# ML estimates (not calculations)

Within ML-r2SCAN+U, Mn2Pd3O8 (R3, No. 146) is found to have a hole mass of 6.0 m_e.